Estimated by a model fitted to DFT

{"formula": "HoRh(110) (Pm3̄m) grown on Cu₃NbSe₄(110) (P4̄3m)", "xc": "ML-estimated r2SCAN+rVV10", "remark": "this method failed a lab check: work of separation", "work of separation (WoS) [J/m2]": 1.74}
{"formula": "P63/mcm Y5Si3(0001) on F-43m CdSe(111)A", "xc": "ML-estimated r2SCAN+rVV10", "remark": "this method failed a lab check: work of separation", "work of separation (WoS) [J/m2]": 2.24}
{"formula": "P-3m1 PtTe2(0001) on I41md TaAs(103)", "xc": "ML-estimated r2SCAN+rVV10", "work of separation (WoS) [J/m2]": 0.61}
{"formula": "PdTe₂(0001) (P3̄m1) grown on CuCl(110) (F4̄3m)", "xc": "ML-estimated r2SCAN+rVV10", "remark": "this method failed a lab check: work of separation", "work of separation (WoS) [J/m2]": 0.32}
{"formula": "TaAs₂(201̄) (C2/m) grown on SrSn(010) (Cmcm)", "xc": "ML-estimated r2SCAN+rVV10", "work of separation (WoS) [J/m2]": 1.38}
{"formula": "Fm-3m NaF(100) on I4/mcm TlInTe2(211)", "xc": "ML-estimated r2SCAN+rVV10", "work of separation (WoS) [J/m2]": 0.32}
{"formula": "ZnTiO₃(101̄4) (R3̄) grown on NaAlF₄(010) (Cmcm)", "xc": "ML-estimated r2SCAN+rVV10", "work of separation (WoS) [J/m2]": 0.55}
{"formula": "Rh(001) deposited on Ni₂Si(210)", "xc": "ML-estimated r2SCAN+rVV10", "remark": "this method has passed no lab check, and failed one on pairs that react", "interfacial cleavage energy [J/m2]": 4.6}
{"formula": "I4/mmm TiH2(101) on C2/m Ni3Sn4(20-1)", "xc": "ML-estimated r2SCAN+rVV10", "work of separation (WoS) [J/m2]": 1.7}
{"formula": "NiSb(101̄1) (P6₃/mmc) grown on Ni₃Sn₄(001) (C2/m)", "xc": "ML-estimated r2SCAN+rVV10", "work of separation (WoS) [J/m2]": 2.92}
{"formula": "CoAl(110) (Pm3̄m) grown on TiAl(110) (P4/mmm)", "xc": "ML-estimated r2SCAN+rVV10", "work of separation (WoS) [J/m2]": 3.67}
{"formula": "CoAl(110) deposited on ZnWO₄(010)", "xc": "ML-estimated r2SCAN+rVV10", "remark": "this method failed a lab check: a work of adhesion's change between two substrates", "interfacial cleavage energy [J/m2]": 1.25}